Machine-learning estimates, not calculations

At the surrogate r²SCAN+rVV10 level, Cr(100) grown on LaInO₃(110) (remark: this method failed a lab check: work of separation) shows an ideal work of separation of 1.96 J/m2.

According to surrogate r²SCAN+rVV10, P41212 MgAs4(100) on Ibam SiS2(010) has an ideal work of separation of 0.21 J/m2.

According to surrogate r²SCAN+rVV10, ZrSi₂(001) grown on NaMgF₃(001) (remark: this method failed a lab check: work of separation) has an ideal work of separation of 0.55 J/m2.

At the surrogate r²SCAN+rVV10 level, MoSe₂(0001) grown on OsSb₂(110) shows an ideal work of separation of 0.33 J/m2.

According to surrogate r²SCAN+rVV10, AlN(112̄0) grown on Sr₂Si(001) has an ideal work of separation of 1.05 J/m2.

At the surrogate r²SCAN+rVV10 level, Ir(001) on Al-ended Nb2AlC(0001) (211 MAX structure) (remark: this method has passed no lab check, and failed one on pairs that react) shows an ideal work of separation of 5.93 J/m2.

According to surrogate r²SCAN+rVV10, RuSi(100) grown on SnO₂(110) has an ideal work of separation of 1.74 J/m2.

According to surrogate r²SCAN+rVV10, Sc₂O₂S(0001) grown on SrF₂(111) has an ideal work of separation of 0.5 J/m2.

At the surrogate r²SCAN+rVV10 level, YP(100) grown on TbAs(100) shows an ideal work of separation of 1.64 J/m2.

According to surrogate r²SCAN+rVV10, β-W(110) grown on Zr₅Ge₃(101̄0) has an ideal work of separation of 4.24 J/m2.

According to surrogate r²SCAN+rVV10, TiSi₂(001) (Fddd) grown on Sr₂NI(0001) (remark: this method failed a lab check: work of separation) has an ideal work of separation of 0.43 J/m2.

According to surrogate r²SCAN+rVV10, Ca₂V₂O₇(001) grown on cubic C(111) has an ideal work of separation of 1.78 J/m2.